Estimated by a model fitted to DFT

cubic CdTe, P at a site normally held by Te paired with Zn at a site normally held by Cd at nearest-neighbour distance; surrogate HSE06 (remark: shallow levels aren't counted); thermodynamic charge transition level (+1/-1) from the valence band: 0.2 eV
wurtzite GaN, Nb_Ga-Zn_Ga pair; ML-predicted HSE06 (remark: shallow levels aren't counted); +1/0 charge-state transition energy above the VBM: 2.55 eV
InGaZnO4 in P2/m, S on the O sublattice and the K-on-Ga substitution on neighbouring sites, an ordered alloy; ML-predicted HSE06 (remark: shallow levels aren't counted); thermodynamic charge transition level (0/-2) from the valence band: 2.03 eV
wurtzite BeO, selenium atom occupying an oxygen site beside scandium on the beryllium site; ML-estimated HSE06 (remark: shallow levels aren't counted); -2/-3 ionization level above the VBM: 9.33 eV
beta-Ga2O3 in C2/m, Ta on Ga's site next to Ta on Ga's site; estimated HSE06 (remark: shallow levels aren't counted); transition level above valence band (+4/+3): 2.59 eV
wurtzite AlN, substitutional Fe on the Al sublattice next to an Al vacancy; estimated HSE06 (remark: shallow levels aren't counted); location of ε(-2/-3) above the valence band edge: 2.89 eV
monoclinic HfO2, complex of silver at a hafnium site and sulfur substituting for oxygen; estimated HSE06 (remark: shallow levels aren't counted); position of the +3/+1 level above the VBM: 1.62 eV
HfZrO4 in Pc, H_i defect and Mg on the Hf sublattice on neighbouring sites, an ordered alloy; ML-predicted HSE06 (remark: shallow levels aren't counted); ε(-1/-3) above the valence band maximum: 4.45 eV
C in Fd-3m, Sn_C-Mn_i pair; estimated HSE06 (remark: shallow levels aren't counted); location of ε(+1/0) above the valence band edge: 3.89 eV
tungstenite (WS2) in P63/mmc, selenium replacing a sulfur atom paired with interstitial hydrogen; ML-estimated HSE06 (remark: shallow levels aren't counted); location of ε(+1/-1) above the valence band edge: 1.13 eV
β-Si3N4, vacant N site next to a N vacancy; ML-HSE06 (remark: shallow levels aren't counted); +4/+2 thermodynamic level (from VBM): 0.15 eV
orthorhombic Si2N2O, Li interstitial directly beside one Cu atom in place of a host Si atom; ML-HSE06 (remark: shallow levels aren't counted); -1/-2 charge-state transition energy above the VBM: 2.98 eV
rutile GeO2, 1NN complex of the V_Ge defect with Fe at an interstitial site; surrogate HSE06 (remark: shallow levels aren't counted); location of ε(-2/-3) above the valence band edge: 3.38 eV
4H-SiC, nearest-neighbour configuration of an interstitial Be atom and Pd at a site normally held by Si; ML-HSE06 (remark: shallow levels aren't counted); location of ε(0/-1) above the valence band edge: 2.92 eV
cubic Y2O3, complex of interstitial C and a C atom at an interstitial site; ML-predicted HSE06 (remark: shallow levels aren't counted); transition level above valence band (-2/-4): 5.07 eV
fluorite CaF2, P on Ca's site next to Si on F's site; surrogate HSE06 (remark: shallow levels aren't counted); ε(+2/+1) − E_V: 4.47 eV
hexagonal La2O3 in P-3m1, F_O substitutional defect in the first coordination shell of one W atom in place of a host La atom; surrogate HSE06 (remark: shallow levels aren't counted); +4/+3 charge-state transition energy above the VBM: 2.65 eV
bulk 2H-MoS2, Si on Mo's site next to a vacancy of Mo; ML-HSE06 (remark: shallow levels aren't counted); 0/-1 level relative to the VBM: 0.21 eV
zinc-blende ZnTe, extra C atom between lattice sites with an empty Zn lattice site as its nearest neighbour; estimated HSE06 (remark: shallow levels aren't counted); transition level for +1/0 relative to the VBM: 0.14 eV
CuAu-I ordered InGaAs2 in P-4m2, single Be atom replacing Ga and Mg occupying one Ga site on neighbouring sites, an ordered alloy; ML-estimated HSE06 (remark: shallow levels aren't counted); thermodynamic charge transition level (0/-2) from the valence band: 0.13 eV
rock-salt MgO, Na-on-Mg substitution with one Cu atom in place of a host Mg atom as its nearest neighbour; ML-estimated HSE06 (remark: shallow levels aren't counted); transition level above valence band (+1/0): 0.13 eV
alpha-quartz SiO2, one H atom in an interstitial position in the first coordination shell of P substituting for Si; ML-HSE06 (remark: shallow levels aren't counted); location of ε(+2/0) above the valence band edge: 3.31 eV
wurtzite ZnO, Mo on Zn's site next to Se on O's site; ML-predicted HSE06 (remark: shallow levels aren't counted); +2/+1 ionization level above the VBM: 1.77 eV
diamond cubic Si in Fd-3m, 1NN complex of one Be atom in an interstitial position with Ga on the Si sublattice; ML-HSE06 (remark: shallow levels aren't counted); +1/-1 level, VBM-referenced: 1.08 eV
bixbyite In2O3, Al on In's site next to interstitial Cr; ML-predicted HSE06 (remark: shallow levels aren't counted); location of ε(+3/+2) above the valence band edge: 1.42 eV
anatase TiO2 in I41/amd, In on Ti's site next to Zr on Ti's site; ML-HSE06 (remark: shallow levels aren't counted); (+1/0) level measured from the valence band maximum: 0.71 eV
alpha-Al2O3 in R-3c, C substituting for O next to substitutional Fe on the Al site; estimated HSE06 (remark: shallow levels aren't counted); transition level above valence band (+5/+3): 1.23 eV
rhombohedral LaAlO3, complex of a Cu atom occupying an Al site and a Ni interstitial; ML-HSE06 (remark: shallow levels aren't counted); E(+4/+3) − E_VBM: 0.41 eV
zinc-blende SiGe in F-43m, In on Ge's site next to Mg on Ge's site, an ordered alloy; ML-HSE06 (remark: shallow levels aren't counted); transition level above valence band (0/-1): 0.11 eV
tetragonal SrTiO3, In substituting for Ti and Ga substituting for Sr on neighbouring sites; ML-HSE06 (remark: shallow levels aren't counted); (0/-2) level measured from the valence band maximum: 3.23 eV
zinc-blende InP, In vacancy in the first coordination shell of one K atom in an interstitial position; surrogate HSE06 (remark: shallow levels aren't counted); transition level above valence band (-1/-2): 0.51 eV